crystal, space group, system, theory, result
AlPt4Sc2Sb, Amm2, -, ML-r²SCAN, ωp 3.41 eV
monolayer GaS on Ru(0001), -, -, ML-r2SCAN+rVV10, unrelaxed separation energy per unit area 1.23 J/m2
BeHfWO6, P-31c, -, ML-r²SCAN, mh* 2.11 m_e
GaGeCO6, Cmce, "pair of C_Ga and Ga_C antisite defects, charge: 0", ML-r²SCAN, close anti-site pair energy 3.44 eV